Values estimated by a neural network for real and hypothetical materials (not simulated directly)

[ML-hybrid DFT (HSE06)] tetragonal CdZnO₂ (P4̄m2), O on the Zn site (O_Zn) (remark: further charges may be stable): transition level above valence band (+1/0) = 0.8 eV
[ML-r2SCAN+rVV10 with HSE06 band edges] Rb₂HgO₂(001)/ScNbO₄(010): valence offset (film less substrate) = 2.5 eV
[ML-DFT (r2SCAN)] cubic rhenium (Re) (Fm3̄m), dilute Ti solute: heat of solution from its element = -1.1 eV
[ML-r2SCAN+rVV10] amorphous Ga33As16Te51 (remark: a learned potential made the glass): formation energy = -0.2 eV/atom
[ML-hybrid DFT (HSE06)] MgCeN2 (R-3m): energy of formation = -1.1 eV/atom
[ML-DFT (r2SCAN)] orthorhombic Cu₃TaTe₂S₂ (201) (Cmm2): surface energy = 0.5 J/m2
[ML-r2SCAN+rVV10] Ni(001) on Mg2SiO4(100) (olivine structure) (remark: this method failed a lab check): work of separation = 1.3 J/m²
[ML-r2SCAN+U] BaCoP2O7 (P-1), (010) surface, from the bulk band edges: ionization energy = 6.5 eV